This document contains no calculations or measurements, only machine-learned estimates of what each named method would give. Some random noise has been added.

The predicted segregation energy (final minus initial energy as the dopant leaves the semiconductor interior for the best interface site) for the Zn_i defect at the boundary between Si(111) and a film of TiAl2 (relaxed from COD 1528043) (remark: an idealized interface), using ML-predicted DFT (r2SCAN), is -1.2 eV.
Result for an extra zirconium atom between lattice sites trapped by a cluster of two N substituted next to a vacancy in diamond-cubic Ge, ML-predicted hybrid DFT (HSE06) level, interstitial binding energy (relative to the existing neutral cluster and a distant neutral interstitial, positive if bound): about 4.5 eV.
Question: For gallium at a site normally held by Si at the buried interface of VGe2-covered Si(111) (remark: an idealized interface), what is the segregation energy (energy change on moving the dopant from inside the semiconductor to its most stable interface site) in ML-predicted DFT (r2SCAN)? Answer: -0.8 eV.
The entry for Ag on Ge's site next to Pd on Ge's site in zinc-blende SiGe (F-43m, an ordered alloy) records the ML-predicted hybrid DFT (HSE06) binding energy of the complex (neutral pair from neutral constituents, positive means attraction) as 0.7 eV.
The ML-predicted hybrid DFT (HSE06) prediction for the trapping energy (energy released when the neutral cluster binds one more neutral interstitial) of the dopant-decorated vacancy Sb2V in diamond-cubic germanium after capturing the titanium interstitial is about 2.5 eV.
For the complex binding energy (positive means attraction) for neutral defects for Nb in an interstitial position next to Zr in an interstitial position in zinc blende ZnSe, the ML-predicted hybrid DFT (HSE06) value is 1.91 eV.
The ML-predicted hybrid DFT (HSE06) data give the binding energy (neutral pair from neutral constituents, positive if bound) for Al on Ge's site next to interstitial W in diamond-cubic Ge (Fd-3m) as 1.5 eV.
ML-predicted hybrid DFT (HSE06) | a Cd–C defect pair (Cd_Ga–C_i) in GaSb | binding energy (positive if they attract) (between neutral defects) | 1.0 eV
For a Ge–Se defect pair (Ge_Si–Se_Si) in diamond cubic silicon, the complex binding energy (neutral defects, isolated defects minus complex) at the ML-predicted hybrid DFT (HSE06) level of theory is 0.2 eV.
System: a single titanium interstitial at the junction of Sb and Ge(110) (remark: an idealized interface); functional: ML-predicted DFT (r2SCAN); solute segregation energy (energy with the dopant at its preferred interface site less that with it in the semiconductor): -1.2 eV.
Using ML-predicted hybrid DFT (HSE06), we find that the interstitial-to-cluster binding energy for Si-I containing a single sulfur interstitial attached to a cluster of one Be substituted next to a vacancy (remark: all defects neutral) is 5.9 eV.
Evaluating the minimum segregation energy (interface minus semiconductor interior, at the most favourable site) for the magnesium-on-Ge substitution at the Nb5Si3/Ge(001) interface (remark: an idealized interface) with ML-predicted DFT (r2SCAN) gives -1.92 eV.
Method: ML-predicted DFT (r2SCAN); property: interfacial work of separation; structure: the Pt3Sn(111)-on-MgF2(101) (rutile type) interface carrying nitrogen at a dose of 2.0e14 cm^-2 (remark: not checked against measurements); value: 0.09 J m-2.
With the ML-predicted r2SCAN+rVV10 functional, the relaxed separation work (lower of the values for leaving the impurity on the film or on the substrate) for the Pb(111)/Sr-terminated SrVO3(001) (cubic perovskite type) boundary decorated with oxygen impurities at 2.7e14 cm⁻² (remark: this method has passed no lab check, and failed one on pairs that react) works out to 0.7 J m-2.
ML-predicted hybrid DFT (HSE06) puts the binding energy (positive if they attract) (between neutral defects) for the phosphorus–ruthenium complex (P_O–Ru_i) in baddeleyite (ZrO2) at 3.4 eV.
Our ML-predicted r2SCAN+rVV10 estimate of the work of adhesion (energy per area to part the interface into relaxed surfaces, leaving the impurity where the energy is lower) for Ti(0001) bonded to Sr-terminated SrHfO3(010) (orthorhombic perovskite type) with 0.18 ML of carbon in between (remark: this method failed a lab check: a work of adhesion's change between two substrates) is 1.6 J m-2.
